Output of a DFT surrogate for known or invented materials.

* InGaSb (In fraction 0.25)/AlGaSb (Al fraction 0.0625) heterostructure, (001) orientation, at the in-plane lattice constant of AlSb: ML-HSE06 + SOC (remark: this method failed a lab check) hole barrier from the first layer into the second 0.05 eV